A fitted model's guesses for possibly hypothetical materials (not first-principles results):

With ML-PBE0, we obtain for LaGeTaS6 (space group P312) a static permittivity of 32.5.
Calculations on Ti3CdIn4Se8 (space group Cmm2) with ML-HSEsol yield a static permittivity of 33.8.
With ML-r2SCAN+rVV10 and PBEsol+U, we obtain for MgCoTe2 (space group P-4m2) a static permittivity of 9.7.
Calculations on Tb5Hf2Ti3V5N20 (space group Pna2_1) with ML-HSE06 yield a static permittivity of 39.7.
With ML-r2SCAN+U, with HSE06's ε∞, we obtain for Li5In3Sb2O10 (space group P-1) a static permittivity of 15.0.
Calculations on O16H12CoN8 (space group P-1) with ML-r2SCAN+rVV10 and HSE06 yield a static permittivity of 4.49.
With ML-r2SCAN, we obtain for BeGeSi2As2 (space group Cmc2_1) a static permittivity of 12.1.
With ML-r2SCAN, we obtain for LiBa2B5O10 (space group P2/m) a static permittivity of 7.8.
Calculations on Cu2Ni11O13 (space group Immm) with ML-r2SCAN+U and HSE06 yield a static permittivity of 12.1.
With ML-r2SCAN, with HSE06's ε∞, we obtain for CaNiPtO4 (space group Imma) a static permittivity of 9.1.
With ML-r2SCAN and r2SCAN+rVV10, we obtain for Cs6Sn5Hg3S16 (space group P4/ncc) a static permittivity of 9.2.
Calculations on K2SeO3 (space group P-1) with ML-r2SCAN yield a static permittivity of 6.7.